Estimates for ideal, clean interfaces

a film of ZrGe(001) [Pnma] on Pt2Si(112) [I4/mmm] was studied in estimated r²SCAN+rVV10, where its work of separation equals 2.65 J/m².
a film of HoTe(100) [Fm-3m] on TiB2(10-12) [P6/mmm] was studied in estimated r²SCAN+rVV10, where its work of separation equals 2.23 J/m².
Ba(110) deposited on YVO4(100) was studied in estimated r²SCAN+rVV10 (remark: this method failed a lab check: a work of adhesion's change between two substrates), where its work of separation equals 1.23 J/m².
Within estimated r²SCAN+rVV10, a film of Th(110) [Fm-3m] on GeO2(110) [P4_2/mnm] (remark: this method failed a lab check: work of separation) is found to have a work of separation of 2.53 J/m².
Within estimated r²SCAN+rVV10, a film of SmRh(100) [Pm-3m] on VN(100) [Fm-3m] is found to have a work of separation of 2.85 J/m².
Sn(100) deposited on Ta2Si(112) was studied in estimated r²SCAN+rVV10 (remark: this method has passed no lab check, and failed one on pairs that react), where its work of separation equals 2.37 J/m².
Within estimated r²SCAN+rVV10, Fm-3m Co(111) on Pm-3m CoAl(110) is found to have a work of separation of 4.35 J/m².
a film of YSi(111) [Cmcm] on Hf3AlN(001) [Cmcm] was studied in estimated r²SCAN+rVV10, where its work of separation equals 2.47 J/m².
a film of SrF2(110) [Fm-3m] on LaLuO3(100) [Pnma] was studied in estimated r²SCAN+rVV10, where its work of separation equals 0.96 J/m².
a film of Sc2C(01-11) [P-3m1] on Hf(10-10) [P6_3/mmc] was studied in estimated r²SCAN+rVV10, where its work of separation equals 2.8 J/m².
P4/nmm Ta2Se(001) on Fd-3m NdMg2(110) was studied in estimated r²SCAN+rVV10, where its work of separation equals 1.11 J/m².
a film of DyH2(110) [Fm-3m] on Lu2O3(110) [Ia-3] was studied in estimated r²SCAN+rVV10 (remark: this method failed a lab check: work of separation), where its work of separation equals 1.79 J/m².